Formula & Space group & Theory & Elastic shear modulus [GPa] \\
\hline
YbYRe$_6$AsP$_4$ & P$\bar{6}$m2, hexagonal & ML-r2SCAN meta-GGA & 104 \\
Sc20In3Bi4Se13 & I4/m & ML-r2SCAN meta-GGA & 43.3 \\
BGe$_3$ & P$\bar{4}$m2, tetragonal & ML-r²SCAN+rVV10 & 63 \\
Sc$_{11}$SbW$_{12}$O$_{48}$ & P2/m, monoclinic & ML-r²SCAN+U & 100 \\
Hf$_3$Zr$_2$Pt$_3$ & P6$_3$/mcm, hexagonal & ML-r2SCAN meta-GGA & 52 \\
CaInO(BO$_3$) & Pnma, orthorhombic & ML-r2SCAN meta-GGA & 50 \\
RbRh$_2$O$_4$ & Fd$\bar{3}$m, cubic & ML-r2SCAN meta-GGA & 31.1 \\
SnAu$_3$Rh$_5$ & P4$_2$, tetragonal & ML-DFT (PBEsol) & 59 \\
Sc$_3$MoO$_6$ & Ibca, orthorhombic & ML-r²SCAN+U & 78 \\
YOCl & Pmmn, orthorhombic & ML-r²SCAN+D4 & 21.1 \\
SnSb$_6$Te$_{10}$ & R$\bar{3}$m, rhombohedral & ML-r²SCAN+rVV10 & 21.6 \\
Sc$_5$Zn$_5$Pd$_2$Ru$_5$Pt$_3$ & P1, triclinic & ML-r2SCAN meta-GGA & 64 \\
La$_2$ThS$_5$ & P$\bar{3}$m1, trigonal & ML-r2SCAN meta-GGA & 26.0 \\
BaRh$_5$P$_2$ & Immm, orthorhombic & ML-r2SCAN meta-GGA & 64 \\
RbMgSe$_2$ & I$\bar{4}$m2, tetragonal & ML-r²SCAN+rVV10 & 12.9 \\
Li$_3$AlV$_2$O$_8$ & C2/m, monoclinic & ML-r2SCAN meta-GGA & 58 \\